tetragonal La3TiCu2Sn7Pd (I4mm, No. 107)
functional: ML-r²SCAN
width of the energy range where the principal components of Re ε differ in sign: 0.000 eV

rhombohedral Ta3Sn2Se2 (R-3m, No. 166)
functional: ML-r²SCAN
binding energy per atom relative to free atoms (SOC included): 5.13 eV per atom